Estimated by a model fitted to DFT

Formula & Method & Remark & Work of separation [J m⁻²] \\
\hline
tetragonal Hf$_3$Ge$_2$ (110) on monoclinic Cu$_2$GeS$_3$ (010) & ML-estimated r2SCAN+rVV10 & this method failed a lab check: work of separation & 3.03 \\
cubic YSe (100) on orthorhombic Y$_3$Ge$_5$ (011) & ML-estimated r2SCAN+rVV10 & - & 1.33 \\
Hf(0001) on WB(110) (α-MoB structure) & ML-estimated r2SCAN+rVV10 & this method has passed no lab check, and failed one on pairs that react & 4.81 \\
F-43m InP(110) on R-3m BaSiF6(11-20) & ML-estimated r2SCAN+rVV10 & - & 0.24 \\
fcc Au (100) on trigonal Ti$_2$O (10-10) & ML-estimated r2SCAN+rVV10 & - & 4.33 \\
hexagonal Zr (10-10) on rhombohedral Ni$_3$C (01-12) & ML-estimated r2SCAN+rVV10 & - & 4.57 \\
body-centered tetragonal In (110) on L12 VRh$_3$ (100) & ML-estimated r2SCAN+rVV10 & - & 3.23 \\
ZnTiO$_3$ (10−14)–Mo (110) interface & ML-estimated r2SCAN+rVV10 & this method failed a lab check: a work of adhesion's change between two substrates & 2.14 \\
cubic TaN (100) on rhombohedral CuFeO$_2$ (01-12) & ML-estimated r2SCAN+rVV10 & this method failed a lab check: work of separation & 2.03 \\
SnSe (100) (Pnma) on β-Zr$_2$N$_2$S (0001) & ML-estimated r2SCAN+rVV10 & - & 0.55 \\
C15 YNi$_2$ (100) on hexagonal NbSe$_2$ (0001) & ML-estimated r2SCAN+rVV10 & - & 2.15 \\
Zr-terminated CaZrO$_3$ (010)–V (110) interface & ML-estimated r2SCAN+rVV10 & this method failed a lab check: a work of adhesion's change between two substrates & 2.24 \\
tetragonal Sn (100) on orthorhombic InGaN$_2$ (110) [wurtzite (10-10)] & ML-estimated r2SCAN+rVV10 & this method failed a lab check: work of separation & 1.51 \\
cubic YbHg (100) on hexagonal Nb$_3$Se$_4$ (11-20) & ML-estimated r2SCAN+rVV10 & - & 1.78 \\
PtSi (011)–Ir (001) interface & ML-estimated r2SCAN+rVV10 & this method has passed no lab check, and failed one on pairs that react & 4.39 \\
cubic YIr$_2$ (111) on tetragonal WSi$_2$ (110) & ML-estimated r2SCAN+rVV10 & - & 3.93 \\
Im-3m W(100) on I-42d CuPN2(110) & ML-estimated r2SCAN+rVV10 & this method failed a lab check: work of separation & 4.23 \\
tetragonal MnIr (112) on AuCu3-type TmIn$_3$ (110) & ML-estimated r2SCAN+rVV10 & - & 3.03 \\
orthorhombic CoGe$_2$ (110) on tetragonal Sn (100) & ML-estimated r2SCAN+rVV10 & - & 2.02 \\
monoclinic ZrTe$_3$ (10-1) on chalcopyrite CaGeN$_2$ (001) & ML-estimated r2SCAN+rVV10 & this method failed a lab check: work of separation & 1.18 \\
cubic TiN (100) on trigonal CaZn$_2$As$_2$ (0001) & ML-estimated r2SCAN+rVV10 & this method failed a lab check: work of separation & 0.9 \\
hexagonal TaSi$_2$ (0001) on hexagonal BaAgSb (11-20) & ML-estimated r2SCAN+rVV10 & this method failed a lab check: work of separation & 1.59 \\
hexagonal Re (10-10) on rhombohedral MoB$_2$ (10-11) & ML-estimated r2SCAN+rVV10 & - & 5.37 \\
L12 NbRh$_3$ (111) on trigonal TiSe$_2$ (0001) & ML-estimated r2SCAN+rVV10 & - & 1.84 \\
antifluorite Rh$_2$P (111) on tetragonal CuGaSe$_2$ (101) & ML-estimated r2SCAN+rVV10 & this method failed a lab check: work of separation & 1.29 \\
orthorhombic Y$_3$Ge$_4$ (001) on rhombohedral LaCuO$_2$ (11-20) & ML-estimated r2SCAN+rVV10 & this method failed a lab check: work of separation & 1.26 \\
tetragonal TiSb$_2$ (110) on orthorhombic Ag$_2$SO$_4$ (111) & ML-estimated r2SCAN+rVV10 & this method failed a lab check: work of separation & 1.31 \\
trigonal PtSe$_2$ (0001) on hexagonal ZnS (10-10) & ML-estimated r2SCAN+rVV10 & this method failed a lab check: work of separation & 0.39 \\
hexagonal ScB$_2$ (11-20) on tetragonal LaOF (101) & ML-estimated r2SCAN+rVV10 & this method failed a lab check: work of separation & 1.37 \\
Cmcm YSi(010) on Fm-3m Pt(100) & ML-estimated r2SCAN+rVV10 & - & 4.54 \\
scheelite-type SrZnF$_4$ (001) on cubic SiGe (110) & ML-estimated r2SCAN+rVV10 & - & 0.57 \\
P63/mmc Zr2InN(0001) on R-3m B13C2(0001) & ML-estimated r2SCAN+rVV10 & - & 5.16 \\